Surrogate-model predictions

{"compound": "Ag(111) on LiF(001) (rock salt structure)", "method": "ML-predicted r²SCAN+rVV10", "remark": "this method failed a lab check: a work of adhesion's change between two substrates", "work of separation [J m-2]": 0.36}
{"compound": "Ho(10-10)/BaMg2As2(10-11)", "method": "ML-predicted r²SCAN+rVV10", "remark": "this method failed a lab check: work of separation", "work of separation [J m-2]": 1.29}
{"compound": "Ta2N(0001)/BeO(0001)A", "method": "ML-predicted r²SCAN+rVV10", "remark": "this method failed a lab check: work of separation", "work of separation [J m-2]": 3.57}
{"compound": "CoAl(110)/ZnAs(001)", "method": "ML-predicted r²SCAN+rVV10", "remark": "this method failed a lab check: work of separation", "work of separation [J m-2]": 1.91}
{"compound": "Zr2Se(100)/CuGaS2(110)", "method": "ML-predicted r²SCAN+rVV10", "remark": "this method failed a lab check: work of separation", "work of separation [J m-2]": 1.62}
{"compound": "ZrTe3(001)/BeTe(100)", "method": "ML-predicted r²SCAN+rVV10", "remark": "this method failed a lab check: work of separation", "work of separation [J m-2]": 0.41}
{"compound": "CoAl(110)/SnO2(100)", "method": "ML-predicted r²SCAN+rVV10", "remark": "this method failed a lab check: work of separation", "work of separation [J m-2]": 2.55}
{"compound": "MgAl2C2(0001)/InGaO3(10-10)", "method": "ML-predicted r²SCAN+rVV10", "work of separation [J m-2]": 2.05}